GaN/In0.0625Al0.8125Ga0.125N on In0.25Ga0.75N(0001) | ML-HSE06 with spin–orbit coupling (remark: this method failed a lab check) | electron barrier from GaN into In0.0625Al0.8125Ga0.125N: 0.76 eV
Al0.875Ga0.125As0.8125Sb0.1875/GaAsP (P fraction 0.5) grown on GaAs0.3125P0.6875(110) | ML-HSE06 with spin–orbit coupling (remark: this method failed a lab check) | electron barrier from Al0.875Ga0.125As0.8125Sb0.1875 into GaAs0.5P0.5: 0.66 eV
InAsP (P fraction 0.375)/InGaAs (In fraction 0.75) grown on AlSb(001) | ML-HSE06 with spin–orbit coupling (remark: this method failed a lab check) | electron barrier from InAs0.625P0.375 into In0.75Ga0.25As: -0.17 eV
Zn0.375Cd0.625S0.5625Se0.4375/Hg0.5Zn0.5S0.875Se0.125 on In0.0625Ga0.9375As(110) | ML-HSE06 with spin–orbit coupling (remark: this method failed a lab check) | electron barrier from Zn0.375Cd0.625S0.5625Se0.4375 into Hg0.5Zn0.5S0.875Se0.125: -0.53 eV